A fitted model's guesses for materials that may not exist (not first-principles results)

C₆H₁₄N₄ (#15), Vac_C⁰, μ_C at the C-rich limit by ML-DFT (r2SCAN) -> defect formation enthalpy ΔHf 0.31 eV
Zr3Co2Zn (P4/mmm) by ML-DFT (r2SCAN) -> G-modulus 59 GPa
BaCa2(AsO4)2 (R-3) by ML-r2SCAN and r2SCAN+rVV10 -> static k value 13.6
As(0001)/single-layer SnS by ML-r2SCAN+rVV10 with HSE06 band edges (remark: this method failed a lab check) -> electron injection barrier 1.24 eV
C6H4CrDyAsO6 (P212121) by ML-r2SCAN+rVV10 -> conduction-band effective mass 11.5 m₀
monolayer GaTe on Pb(100) by ML-r2SCAN+rVV10 with HSE06 band edges (remark: this method failed a lab check) -> electron injection barrier 0.49 eV
TiN(110)/single-layer h-BN by ML-r2SCAN+rVV10 -> rigid work of separation 0.73 J m⁻²
O₇Sc₂Zr₂ (#227) by ML-hybrid DFT (HSE06) -> high-frequency dielectric constant ε∞ 4.50
HgS₂Zn (#122) by ML-DFT (r2SCAN) -> static k value 14.2
Ni(001) in contact with Mo-terminated Mo₂B(001) (CuAl2 structure) by ML-r2SCAN+rVV10 (remark: this method failed a lab check) -> reversible work per unit area to separate the interface into two free surfaces 5.39 J m⁻²
NiSiV (#2), (010) surface plane by an ML model of the study of adsorption in HSE06+D4 (starting from r2SCAN's structures) -> adsorption energy E_ads of NH₃ calculated using HSE06 with the D4 dispersion correction -1.32 eV
CNV₄Zn₂ (#164), (10-10) surface plane by an ML model of the study of adsorption in HSE06 (starting from r2SCAN's structures) -> O adsorption energy (HSE06) -1.83 eV
KO(110) on MgF₂(101) by ML-r2SCAN+rVV10 (remark: this method failed a lab check) -> work per unit area to separate the interface into two free surfaces 0.71 J m⁻²
amorphous Ga46C33La21 oxide by ML-r2SCAN+rVV10 (remark: a learned potential made the glass) -> modulus of elasticity 74 GPa
MoTe2 (P63/mmc), Br on Te's site by ML-DD-RSH-CAM (remark: further charges may be stable) -> (1+/0) defect level above the top of the valence band 0.86 eV
junction between β-AlInₓGa₁₋ₓO₃ (x = 0.5) and β-Al₁.₅In₀.₂₅Ga₀.₂₅O₃, (−201) orientation, at the in-plane lattice constant of β-Al₁.₂₅In₀.₅Ga₀.₂₅O₃ by an ML model of a dielectric-dependent hybrid+SOC (remark: this method failed a lab check) -> ΔEc (second layer relative to the first layer) 0.63 eV
YAl2Zn2CuSe7 (I-42m) by ML-r2SCAN+rVV10 -> formation energy per atom -1.03 eV per atom
CuGe₂Nd₃ (#62) by ML-DFT (r2SCAN) -> G-modulus 38.5 GPa
film of Ba₃Rh on ZrO₂ by ML-DFT (r2SCAN) (remark: a learned potential made the glass) -> unrelaxed work of adhesion 2.61 J m⁻²
film of crystalline NiAs on Al₂O₃, with 2 O/nm² at the interface by ML-DFT (r2SCAN) (remark: a learned potential made the glass; this method failed a lab check) -> effective work function 5.22 eV
AuCo₂Y₂ (#71) by ML-DFT (r2SCAN) -> G-modulus 33.1 GPa
Ca8Mn4Al2Fe3Sn2 (R3m) by ML-DFT (r2SCAN) -> estimated bandgap energy 0.00 eV
IrO₂(110)/single-layer SnSe by ML-r2SCAN+rVV10 -> rigid work of separation 2.49 J m⁻²
Au₄Ho₄O₃S₄Se (#46) by ML-GW (G0W0 from r2SCAN) (remark: 4f levels left out) -> estimated bandgap energy 2.10 eV